interface of Si1−xGex (x = 0.15625) with GaAs1−xPx (x = 0.25), (001) orientation, at the in-plane lattice constant of Si0.59375Ge0.40625 / ML-HSE06 + spin-orbit coupling (remark: this method failed a lab check) / electron barrier from the first layer into the second 0.55 eV
interface of InxAl1−xAs (x = 0.5) with InxAl1−xAs (x = 0.4375), (001) orientation, at the in-plane lattice constant of InP / ML-HSE06 + spin-orbit coupling (remark: this method failed a lab check) / electron barrier from the first layer into the second 0.08 eV
interface of MgS with Zn0.375Cd0.5625Mg0.0625Te, (001) orientation, at the in-plane lattice constant of CdTe / ML-HSE06 + spin-orbit coupling (remark: this method failed a lab check) / electron barrier from the first layer into the second -0.21 eV
interface of InxGa1−xAs (x = 0.125) with Si1−xGex (x = 0.65625), (001) orientation, at the in-plane lattice constant of Si0.15625Ge0.84375 / ML-HSE06 + spin-orbit coupling (remark: this method failed a lab check) / electron barrier from the first layer into the second 0.06 eV
interface of ZnS1−xTex (x = 0.9375) with CdS, (110) orientation, at the in-plane lattice constant of GaSb / ML-HSE06 + spin-orbit coupling (remark: this method failed a lab check) / electron barrier from the first layer into the second -1.22 eV
interface of Cd0.9375Mg0.0625S0.875Te0.125 with Zn0.1875Cd0.8125S0.375Se0.625, (001) orientation, at the in-plane lattice constant of ZnS0.125Te0.875 / ML-HSE06 + spin-orbit coupling (remark: this method failed a lab check) / electron barrier from the first layer into the second -0.05 eV
interface of AlxGa1−xAs (x = 0.25) with In0.0625Al0.625Ga0.3125As0.9375Sb0.0625, (001) orientation, at the in-plane lattice constant of GaAs / ML-HSE06 + spin-orbit coupling (remark: this method failed a lab check) / electron barrier from the first layer into the second 0.08 eV
interface of InxGa1−xP (x = 0.6875) with In0.125Al0.875As0.125Sb0.875, (001) orientation, at the in-plane lattice constant of In0.6875Ga0.3125As / ML-HSE06 + spin-orbit coupling (remark: this method failed a lab check) / electron barrier from the first layer into the second 0.66 eV
interface of AlSb with InxGa1−xP (x = 0.9375), (001) orientation, at the in-plane lattice constant of Si0.75Ge0.25 / ML-HSE06 + spin-orbit coupling (remark: this method failed a lab check) / electron barrier from the first layer into the second -0.02 eV
interface of CdTe with Al0.0625Ga0.9375As0.125Sb0.875, (001) orientation, at the in-plane lattice constant of InP0.625Sb0.375 / ML-HSE06 + spin-orbit coupling (remark: this method failed a lab check) / electron barrier from the first layer into the second -0.20 eV
In0.625Al0.375As0.5625P0.4375/Zn0.25Cd0.25Mg0.5S on InP(001) / ML-HSE06 + spin-orbit coupling (remark: this method failed a lab check) / electron barrier from the first layer into the second 0.15 eV
interface of AlAs1−xSbx (x = 0.4375) with In0.375Ga0.625As0.4375Sb0.5625, (001) orientation, at the in-plane lattice constant of GaAs0.125Sb0.875 / ML-HSE06 + spin-orbit coupling (remark: this method failed a lab check) / electron barrier from the first layer into the second -0.54 eV
interface of In0.3125Ga0.6875As0.25P0.75 with GaAs, (001) orientation, at the in-plane lattice constant of In0.125Ga0.875As / ML-HSE06 + spin-orbit coupling (remark: this method failed a lab check) / electron barrier from the first layer into the second -0.15 eV
interface of AlAs with In0.125Ga0.875As0.4375P0.5625, (110) orientation, at the in-plane lattice constant of GaP0.875Sb0.125 / ML-HSE06 + spin-orbit coupling (remark: this method failed a lab check) / electron barrier from the first layer into the second 0.45 eV
interface of Si with In0.9375Ga0.0625As0.1875P0.8125, (110) orientation, at the in-plane lattice constant of Ge / ML-HSE06 + spin-orbit coupling (remark: this method failed a lab check) / electron barrier from the first layer into the second 0.18 eV
interface of MgSe with Al0.8125Ga0.1875P0.25Sb0.75, (001) orientation, at the in-plane lattice constant of AlSb / ML-HSE06 + spin-orbit coupling (remark: this method failed a lab check) / electron barrier from the first layer into the second -0.13 eV
interface of CdS1−xSex (x = 0.625) with HgxMg1−xSe (x = 0.3125), (001) orientation, at the in-plane lattice constant of GaAs / ML-HSE06 + spin-orbit coupling (remark: this method failed a lab check) / electron barrier from the first layer into the second 0.29 eV
interface of ZnS0.1875Se0.3125Te0.5 with InxGa1−xAs (x = 0.9375), (001) orientation, at the in-plane lattice constant of InAs / ML-HSE06 + spin-orbit coupling (remark: this method failed a lab check) / electron barrier from the first layer into the second -1.06 eV
interface of AlxGa1−xAs (x = 0.8125) with InP, (110) orientation, at the in-plane lattice constant of In0.9375Ga0.0625P / ML-HSE06 + spin-orbit coupling (remark: this method failed a lab check) / electron barrier from the first layer into the second -0.45 eV
MgS0.125Se0.875/In0.0625Al0.9375As0.4375Sb0.5625 on AlAs0.375Sb0.625(001) / ML-HSE06 + spin-orbit coupling (remark: this method failed a lab check) / electron barrier from the first layer into the second 0.12 eV
interface of GaP with GaAs, (001) orientation, at the in-plane lattice constant of GaP / ML-HSE06 + spin-orbit coupling (remark: this method failed a lab check) / electron barrier from the first layer into the second -0.07 eV
interface of Ge with AlAs1−xPx (x = 0.1875), (001) orientation, at the in-plane lattice constant of InP / ML-HSE06 + spin-orbit coupling (remark: this method failed a lab check) / electron barrier from the first layer into the second 0.23 eV
InAs0.875Sb0.125/Zn0.875Mg0.125Se on GaAs(001) / ML-HSE06 + spin-orbit coupling (remark: this method failed a lab check) / electron barrier from the first layer into the second 0.79 eV
In0.3125Ga0.6875P/In0.5625Al0.4375P on GaAs(110) / ML-HSE06 + spin-orbit coupling (remark: this method failed a lab check) / electron barrier from the first layer into the second -0.06 eV
interface of ZnxCd1−xSe (x = 0.4375) with Si1−xSnx (x = 0.125), (001) orientation, at the in-plane lattice constant of InP / ML-HSE06 + spin-orbit coupling (remark: this method failed a lab check) / electron barrier from the first layer into the second -0.06 eV
interface of Hg0.25Cd0.6875Mg0.0625Te with In0.4375Al0.5625As0.125Sb0.875, (001) orientation, at the in-plane lattice constant of InP0.25Sb0.75 / ML-HSE06 + spin-orbit coupling (remark: this method failed a lab check) / electron barrier from the first layer into the second 0.34 eV
interface of InxGa1−xAs (x = 0.625) with AlAs, (001) orientation, at the in-plane lattice constant of InP / ML-HSE06 + spin-orbit coupling (remark: this method failed a lab check) / electron barrier from the first layer into the second 0.69 eV
interface of ZnSe with Zn0.6875Cd0.3125S0.4375Se0.5625, (001) orientation, at the in-plane lattice constant of InP / ML-HSE06 + spin-orbit coupling (remark: this method failed a lab check) / electron barrier from the first layer into the second -0.20 eV
interface of GaP1−xSbx (x = 0.8125) with Hg0.25Cd0.75S0.4375Se0.5625, (110) orientation, at the in-plane lattice constant of InP / ML-HSE06 + spin-orbit coupling (remark: this method failed a lab check) / electron barrier from the first layer into the second -0.93 eV
interface of InxGa1−xP (x = 0.5625) with AlAs1−xSbx (x = 0.4375), (110) orientation, at the in-plane lattice constant of GaAs / ML-HSE06 + spin-orbit coupling (remark: this method failed a lab check) / electron barrier from the first layer into the second -0.21 eV
interface of ZnxCd1−xSe (x = 0.25) with InxAl1−xAs (x = 0.4375), (001) orientation, at the in-plane lattice constant of Zn0.25Cd0.75Se / ML-HSE06 + spin-orbit coupling (remark: this method failed a lab check) / electron barrier from the first layer into the second 0.50 eV
interface of InxGa1−xAs (x = 0.0625) with In0.25Al0.125Ga0.625As, (001) orientation, at the in-plane lattice constant of Si / ML-HSE06 + spin-orbit coupling (remark: this method failed a lab check) / electron barrier from the first layer into the second -0.05 eV